Please note that all values here are machine-learned estimates of the indicated method's results, not actual calculations or measurements. Some random noise has been added.

In this work, the relaxed work of separation (impurity left on the energetically preferred surface) for an overlayer of Ni(001) on PdCoO₂(011̄2) (delafossite type) with C at a dose of 7.3e14 cm^-2 at the buried interface (remark: not checked against measurements) at the ML-predicted r2SCAN meta-GGA level is 1.1 J m⁻².
Entry for N on Ge's site next to P on Ge's site in zinc-blende SiGe (F-43m, an ordered alloy): ML-predicted HSE06 hybrid DFT Eb (positive = bound) for neutral pair from neutral constituents = about 0.7 eV.
The predicted binding energy (positive if they attract) (between neutral defects) for the (V_Zr–W_Zr) defect complex in ordered Hf0.5Zr0.5O2 (#7, an ordered alloy), using ML-predicted HSE06 hybrid DFT, is about 3.10 eV.
The ML-predicted HSE06 hybrid DFT binding energy (positive if they attract) (between neutral defects) for Pt in an interstitial position paired with Nb in an interstitial position in sinoite (Si2N2O) is 2.2 eV.
[ML-predicted HSE06 hybrid DFT] The interstitial trapping energy (energy before capture minus energy after, neutral charge states throughout) for an extra Nb atom between lattice sites held at the C3V complex in Ge (germanium) is 5.7 eV.
This section concerns C on Si's site next to Li on Si's site in diamond cubic Si (Fd-3m), whose complex binding energy for neutral defects (energy released on pairing) in ML-predicted HSE06 hybrid DFT is about 1.23 eV.
Next is Zn substituting for Si sitting between the Ti (hcp) film and the Si(100) surface (remark: an idealized interface), where ML-predicted r2SCAN meta-GGA puts the interface segregation energy (lowest-energy interface site minus semiconductor bulk site) at -1.8 eV.
The ML-predicted HSE06 hybrid DFT binding energy (neutral defects, energy cost of separating the pair) for a complex of a vacancy on the oxygen sublattice and lithium at the zirconium position in baddeleyite (ZrO2) is about 6.9 eV.
What does ML-predicted r2SCAN meta-GGA give for the segregation energy (dopant energy at the best interface site minus that inside the semiconductor) of one C atom in place of a host Si atom at the Si(100) face beneath a layer of a-Si₀.₇Ge₀.₃O₂ (remark: an idealized interface; a learned potential made the glass)? -0.8 eV.
In the case of Co(0001)/Y₂SiO₅(1̄11) (X2 oxyorthosilicate type) with B at 13.2 atoms per nm² between film and substrate (remark: this method failed a lab check: a work of adhesion's change between two substrates), the film-substrate work of separation (including relaxation, with the impurity remaining on the surface where it is more stable) from ML-predicted r2SCAN+rVV10 is about 1.5 J m⁻².
Note on the Pt–F complex (Pt_Ge–F_i) in zinc-blende SiGe (F-43m, an ordered alloy): binding energy of the complex (positive if bound) for neutral pair from neutral constituents with ML-predicted HSE06 hybrid DFT is 0.56 eV.
The ML-predicted HSE06 hybrid DFT value of the binding energy E_b for neutral defects (positive if bound) for the carbon-iron pair (Cᵢ–Feᵢ) in Si-I is about 1.2 eV.
With ML-predicted r2SCAN meta-GGA, the segregation energy (final minus initial energy as the dopant leaves the semiconductor interior for the best interface site) for Sn occupying one Si site in the interfacial region of Na/Si(100) (remark: an idealized interface) is -1.17 eV.
In the ML-predicted r2SCAN meta-GGA description of Fe on Ge(110) with the Sn_Ge substitutional defect at the interface (remark: an idealized interface), the segregation energy (best interface site versus semiconductor bulk, negative values favour pile-up) is -0.3 eV.
